Calculated results with some random noise added

rutile GeO2, Ga interstitial with charge +3 / approximate HSE06 / migration energy (along [0 0 1]) 0.47 eV
polar orthorhombic HfO2, Al_Hf substitution next to substitutional Si on the Hf sublattice / approximate HSE06 / E_C − ε(-1/-3) 0.8 eV